Estimates for ideal, clean interfaces

When Fd-3m Mg2GeO4(111) grown on Pbam Ca2SnO4(010) is calculated with ML-predicted r²SCAN+rVV10, the work of separation is 2.6 J/m².
We ran ML-predicted r²SCAN+rVV10 on Fd-3m SrPd2(100) grown on Pnma SrHfO3(001) (remark: this method failed a lab check: work of separation) and found that its work of separation is 1.5 J/m².
When Pm-3m HfRu(110) grown on I4/mmm BaO2(001) is calculated with ML-predicted r²SCAN+rVV10 (remark: this method failed a lab check: work of separation), the work of separation is 4.7 J/m².
We ran ML-predicted r²SCAN+rVV10 on a film of Fe(110) on Mo-terminated SrMoO3(001) (remark: this method has passed no lab check, and failed one on pairs that react) and found that its work of separation is 2.8 J/m².
When Fm-3m VH2(111) on Fd-3m MgCu2(100) is calculated with ML-predicted r²SCAN+rVV10, the work of separation is 2 J/m².
We ran ML-predicted r²SCAN+rVV10 on P63mc CdSe(0001)B grown on F-43m CdS(111)A and found that its work of separation is 1.4 J/m².
When Fm-3m Ag(111) grown on P-421c Pd4Se(110) is calculated with ML-predicted r²SCAN+rVV10, the work of separation is 2.7 J/m².
We ran ML-predicted r²SCAN+rVV10 on C2/m BiSe2(100) grown on F-43m ZnTe(100) and found that its work of separation is 0.7 J/m².
We ran ML-predicted r²SCAN+rVV10 on P6/mmm MgB2(10-11) grown on Fd-3m LaRu2(110) and found that its work of separation is 3.4 J/m².
We ran ML-predicted r²SCAN+rVV10 on P4/mmm TiAl(001) grown on P63/mmc Cd(10-10) and found that its work of separation is 3.1 J/m².
When Pm-3m ScPd3(110) grown on Ibam Ti6Ge5(011) is calculated with ML-predicted r²SCAN+rVV10, the work of separation is 3.7 J/m².
We ran ML-predicted r²SCAN+rVV10 on Fm-3m YN(100) grown on Fm-3m CaTe(100) and found that its work of separation is 0.5 J/m².